Approximate values from a learned model for possibly hypothetical materials (not first-principles results)

We ran ML-r2SCAN+rVV10 on Sc21Te8Pd35Pt3(131) surface (C2/m, monoclinic) and found that its E_surf is 1.38 J/m^2.